- Ca4ZnTe5 in No. 227, (311) surface plane, from the bulk band edges: ML-r2SCAN ionization potential (IP) 4.82 eV
- t-HfO2, (100) surface plane, from the bulk band edges: ML-r2SCAN ionization potential (IP) 6.31 eV
- LiI2AsTe2 in No. 119, (001) surface plane, from the bulk band edges: ML-r2SCAN+rVV10 ionization potential (IP) 5.61 eV
- Cs3Bi2Ta3O12 in No. 11, (10-1) surface plane, from the bulk band edges: ML-r2SCAN+rVV10 ionization potential (IP) 4.57 eV
- SrPb4Se5 in No. 123, (001) surface plane, from the bulk band edges: ML-HSE06 ionization potential (IP) 4.51 eV
- Cd2TaN3 in No. 36, (010) surface plane, from the bulk band edges: ML-r2SCAN ionization potential (IP) 5.19 eV
- Ba2Zn3P2O2 in No. 139, (105) surface plane, from the bulk band edges: ML-HSE06 ionization potential (IP) 3.72 eV
- Mg2TaCr3Pd3O12 in Cmcm, (021) surface, from the bulk band edges: ML-HSE06 ionization potential (IP) 5.88 eV
- Ca3Hf2O7 in No. 68, (110) surface plane, from the bulk band edges: ML-r2SCAN ionization potential (IP) 5.72 eV
- NiIn2Se4 in P-3m1, (0001) surface, from the bulk band edges: ML-HSE06 ionization potential (IP) 5.12 eV
- NaH8BC4O4 in No. 15, (001) surface plane, from the bulk band edges: ML-HSE06 ionization potential (IP) 6.81 eV
- RbBiSe2 in R-3m, (10-11) surface, from the bulk band edges: ML-HSE06 ionization potential (IP) 4.57 eV
- SrRu2O6 in P-31m, (10-11) surface, from the bulk band edges: ML-r2SCAN ionization potential (IP) 6.16 eV
- KC3ON4H in No. 43, (010) surface plane, from the bulk band edges: ML-HSE06 ionization potential (IP) 6.53 eV
- RbNa6(BO3)2F in No. 62, (031) surface plane, from the bulk band edges: ML-HSE06 ionization potential (IP) 4.50 eV
- BaBi2O6 in No. 162, (10-11) surface plane, from the bulk band edges: ML-HSE06 ionization potential (IP) 8.28 eV
- FeInMoO6 in No. 149, (0001) surface plane, from the bulk band edges: ML-r2SCAN+U ionization potential (IP) 8.22 eV
- NiZr2O5 in No. 62, (100) surface plane, from the bulk band edges: ML-r2SCAN+U ionization potential (IP) 6.12 eV
- Ga2SnTe4 in Cccm, (011) surface, from the bulk band edges: ML-HSE06 ionization potential (IP) 5.43 eV
- Zn5Mn3O8 in No. 6, (101) surface plane, from the bulk band edges: ML-HSE06 ionization potential (IP) 5.73 eV
- MgBe2S3 in No. 62, (010) surface plane, from the bulk band edges: ML-r2SCAN ionization potential (IP) 6.45 eV
- ZrO2F2 in R-3m, (0001) surface, from the bulk band edges: ML-r2SCAN+rVV10 ionization potential (IP) 8.06 eV
- Tl6CoS4 in P63mc, (10-10) surface, from the bulk band edges: ML-HSE06 ionization potential (IP) 4.39 eV
- Na2AlSi3O8(OH) in No. 2, (011) surface plane, from the bulk band edges: ML-r2SCAN ionization potential (IP) 7.51 eV
- olivine-type LiScGeO4, (100) surface plane, from the bulk band edges: ML-HSE06 ionization potential (IP) 6.46 eV
- MnV2Se4 in No. 12, (100) surface plane, from the bulk band edges: ML-r2SCAN ionization potential (IP) 4.28 eV
- Cs3Ge8Bi in Imm2, (110) surface, from the bulk band edges: ML-HSE06 ionization potential (IP) 3.64 eV
- Pb3P2S8 in R-3c, (0001) surface, from the bulk band edges: ML-HSE06 ionization potential (IP) 6.49 eV
- Rb2SeF6 in No. 164, (10-10) surface plane, from the bulk band edges: ML-r2SCAN ionization potential (IP) 5.76 eV
- Cs3TiF7 in No. 127, (110) surface plane, from the bulk band edges: ML-HSE06 ionization potential (IP) 6.71 eV
- LaYO2Br2 in No. 99, (103) surface plane, from the bulk band edges: ML-HSE06 ionization potential (IP) 7.07 eV
- RuOS in No. 198, (110) surface plane, from the bulk band edges: ML-HSE06 ionization potential (IP) 6.12 eV